Estimates from a network trained on simulations for possibly hypothetical materials:

C$_{40}$H$_{26}$K$_{2}$Se$_{8}$ (#15) / ML-r²SCAN+rVV10 shifted to the HSE06 gap / maximum theoretical PV efficiency for a 0.5-micrometer-thick absorber (direct absorption only): 10.4 %